{"compound": "triclinic P16RuS56W7", "space_group": "P-1", "method": "ML-r2SCAN+U", "ρ [g/cm3]": 3.3}